Machine-learning estimates, not calculations

formula & space group & case & functional & migration barrier [eV] \\
\hline
zinc blende ZnTe & No. 216 & diffusion of interstitial vanadium, neutral & ML-r2SCAN & 1 \\